Values estimated by a neural network:

Sc3Al3Si2Ag6Se15 (P1) was studied in ML-r2SCAN and r2SCAN+rVV10, where its total (electronic + ionic) dielectric constant equals 11.2. H16C12BrN3O6 (P-1, triclinic) was studied in ML-r2SCAN+rVV10, where its total (electronic + ionic) dielectric constant equals 4.45. K2SiP2 (Ibam, orthorhombic) was studied in ML-r2SCAN and r2SCAN+rVV10, where its total (electronic + ionic) dielectric constant equals 9.0. RbTlUO4 (I4mm, tetragonal) was studied in ML-r2SCAN meta-GGA, where its total (electronic + ionic) dielectric constant equals 18.0. CoTaO4 (C2/m, monoclinic) was studied in ML-r2SCAN+U, where its total (electronic + ionic) dielectric constant equals 11.7. MgCdTe2 (Pmc2_1, orthorhombic) was studied in ML-r2SCAN and r2SCAN+rVV10, where its total (electronic + ionic) dielectric constant equals 8.6. Within ML-r2SCAN and r2SCAN+rVV10, SrLaAgSe2S (Cmcm) is found to have a total (electronic + ionic) dielectric constant of 15.2. Within ML-HSE06 hybrid DFT, Sr3Sc2CO8 (P4/mmm, tetragonal) is found to have a total (electronic + ionic) dielectric constant of 27.6. Within ML-r2SCAN meta-GGA, BaNd2O4 (Pnma, orthorhombic) is found to have a total (electronic + ionic) dielectric constant of 23.2. Al2ZnAg2Hg3Te8 (Cmc2_1, orthorhombic) was studied in ML-HSEsol, where its total (electronic + ionic) dielectric constant equals 12.5. Within ML-r2SCAN+rVV10 and HSE06, Si2PtO2F8 (Immm, orthorhombic) is found to have a total (electronic + ionic) dielectric constant of 4.03. NaYSe2 (R-3m, rhombohedral) was studied in ML-r2SCAN meta-GGA, where its total (electronic + ionic) dielectric constant equals 12.8. Within ML-r2SCAN meta-GGA, BiAlTeO6 (P312) is found to have a total (electronic + ionic) dielectric constant of 22.1. Within ML-r2SCAN+U and HSE06, HfTiCoBi2Pb2O10 (P2_12_12_1, orthorhombic) is found to have a total (electronic + ionic) dielectric constant of 46.5. Within ML-r2SCAN meta-GGA, TlMgB3O7 (Cmme, orthorhombic) is found to have a total (electronic + ionic) dielectric constant of 11.2. Within ML-HSE06 hybrid DFT, BaSnO2 (Pbcm) is found to have a total (electronic + ionic) dielectric constant of 13.0. Within ML-r2SCAN+U, with HSE06's ε∞, CoGeO3 (cobalt metagermanate) (R-3, rhombohedral) is found to have a total (electronic + ionic) dielectric constant of 11.1. Within ML-r2SCAN meta-GGA, Rb6CaGeP3O13 (C2/m, monoclinic) is found to have a total (electronic + ionic) dielectric constant of 7.9. Within ML-r2SCAN meta-GGA, MnBe6Al3Cu3S13 (P2_1/c, monoclinic) is found to have a total (electronic + ionic) dielectric constant of 8.3. Within ML-r2SCAN meta-GGA, Ba2Sc4Mn3S11 (Cmc2_1, orthorhombic) is found to have a total (electronic + ionic) dielectric constant of 16.7. Within ML-r2SCAN+U and HSE06, Co3CrO8 (C2/m) is found to have a total (electronic + ionic) dielectric constant of 13.5. C4H7InO5 (Cmcm) was studied in ML-r2SCAN+rVV10, where its total (electronic + ionic) dielectric constant equals 4.46. TaCd21H4I36 (C2/m, monoclinic) was studied in ML-r2SCAN and r2SCAN+rVV10, where its total (electronic + ionic) dielectric constant equals 9.9. Within ML-r2SCAN+U and HSE06, NiTi4(VO4)6 (R-3, rhombohedral) is found to have a total (electronic + ionic) dielectric constant of 24.6.